Ga<sub>6</sub>Ca<sub>4</sub>O<sub>12</sub>Te [No. 217] was studied in ML-r2SCAN meta-GGA, where its largest shear d equals 15.6 pC/N. SnGa<sub>2</sub>Mo [No. 123] was studied in ML-r2SCAN meta-GGA, where its Young's modulus equals 145 GPa. AlPr2O3N [I4mm] was studied in ML-r2SCAN meta-GGA, where its electron mass (in the ab plane) equals 0.30 m_e. Within ML-r2SCAN+rVV10, an Ir(001) coating on LaAlO<sub>3</sub>(10−10) (remark: this method failed a lab check) is found to have a contact angle of 126 degrees. Within ML-r2SCAN meta-GGA, Zn<sub>4</sub>Cu<sub>3</sub>Ni [No. 123] is found to have an interband ε2 (2 eV) of 5.62. PtCoCr<sub>4</sub>O<sub>8</sub> [No. 162] was studied in ML-r2SCAN+U, where its electron density of states mass equals 5.5 m_e. ZnAs<sub>2</sub> (zinc diarsenide) [No. 148] was studied in ML-r2SCAN meta-GGA, where its electron mass (along c) equals 0.268 m_e. VYGe<sub>2</sub> [No. 147] was studied in ML-r2SCAN meta-GGA, where its cohesive energy equals 4.76 eV/atom.